ML estimates:

[ML-r²SCAN+rVV10] Ni3PuO2F6 (Cmmm): hole effective mass m_h* = 6 m₀
[ML-r²SCAN+U] HfNiO6Rh2 (P1, No. 1): hole effective mass m_h* = 4 m₀
[ML-r²SCAN+rVV10] Fr2I6KTl (Fm-3m, No. 225): hole effective mass m_h* = 1.3 m₀
[ML-r²SCAN+rVV10] C16H16AgN2O10 (P-1, No. 2): hole effective mass m_h* = 15 m₀
[ML-r²SCAN+rVV10] AuBaSe3Y (P2_1/m, No. 11): hole effective mass m_h* = 0.6 m₀
[ML-r²SCAN+U] O9S3W (Cc, No. 9): hole effective mass m_h* = 13 m₀
[ML-r²SCAN+U] Ge2MgMnO6 (C2/c, No. 15): hole effective mass m_h* = 10 m₀
[ML-DFT (r2SCAN)] TlSr2ScO5 (Ima2): hole effective mass m_h* = 1.1 m₀
[ML-r²SCAN+rVV10] As2GeS6Si (R-3, No. 148): hole effective mass m_h* = 1.1 m₀
[ML-DFT (r2SCAN)] Ca3HgRh3C4F27 (Imma): hole effective mass m_h* = 21 m₀
[ML-DFT (r2SCAN)] Ga4Hf12N23Sc3 (P2_1, No. 4): hole effective mass m_h* = 1.2 m₀
[ML-DFT (r2SCAN)] Na2LuIO6 (P-1): hole effective mass m_h* = 5 m₀